Machine-learning estimates, not calculations

compound  symmetry  case  functional  remark  result
monoclinic Ga1 In1 O4 Zn1  P2/m  Na_{i}–N_{O} center, long-range-ordered alloy  ML-predicted HSE06  shallow levels aren't counted  (6+/5+) transition level above the valence band 0.06 eV
4H-SiC  -  Be_{i}–P_{C} center  ML-HSE06  -  association energy (neutral pair from neutral constituents, positive if bound) 0.34 eV
polar orthorhombic HfO2  Pca21  Co_{i}–Ta_{Hf} center  ML-estimated HSE06  -  association energy (E_F at the CBM, positive if bound) 0.15 eV
zinc-blende GaAs  F-43m  V_{As}–Sc_{Ga} center  ML-estimated HSE06  -  association energy (neutral pair from neutral constituents, positive if bound) 0.71 eV
bixbyite In2O3  -  Na_{In}–Hf_{In} center  ML-estimated HSE06  -  association energy ((Hf_{In}-Na_{In}) (q = 0) from Hf_{In} (q = +1) + Na_{In} (q = -1), positive if bound) 0.69 eV
monoclinic Al2 O3  C2/m  diffusion of interstitial Sn, θ-phase, doubly positive  ML-predicted r²SCAN  -  migration barrier 1.17 eV
zinc-blende GaP  F-43m  F_{i}–Cr_{i} center  ML-HSE06  shallow levels aren't counted  (+/0) donor level below the conduction band 1.67 eV
cubic Cu2 O1  Pn-3m  I_{O}–As_{Cu} center  ML-predicted HSE06  -  association energy ((As_{Cu}-I_{O}) (q = -1) from As_{Cu} (q = 0) + I_{O} (q = -1), positive if bound) 0.53 eV
h-BN  -  F_{i}–V_{N} center  ML-estimated HSE06  -  association energy (E_F at the VBM, positive if bound) 1.51 eV
cubic BAs  F-43m  Hf on B's site next to Ta on B's site  surrogate HSE06  -  association energy ((Hf_{B}-Ta_{B}) (q = +2) from Hf_{B} (q = +1) + Ta_{B} (q = +1), positive if bound) -0.17 eV
monoclinic Hf1 O4 Zr1  Pc  La_{Zr}–Ga_{Hf} center, long-range-ordered alloy  ML-predicted HSE06  shallow levels aren't counted  (2+/+) double donor level above the valence band 0.42 eV
α-quartz SiO2  -  Cu_{i}–V_{Si} center  ML-estimated HSE06  -  association energy (E_F at the CBM, positive if bound) 1.54 eV